Machine-learning estimates, not calculations

Crystal & Functional & Remark & Work of separation (WoS) [J m-2] \\
\hline
YSi(001)/LaCu2(10-10) & ML-r2SCAN+rVV10 & - & 2.8 \\
Pm-3n Nb3Ge(110) on R-3c LaAlO3(10-14) & ML-r2SCAN+rVV10 & this method failed a lab check: work of separation & 2.2 \\
TaSe3(10-2)/Sr3SiO(001) & ML-r2SCAN+rVV10 & this method failed a lab check: work of separation & 1.4 \\
Sc3InN(100)/MnPS3(001) & ML-r2SCAN+rVV10 & this method failed a lab check: work of separation & 2.2 \\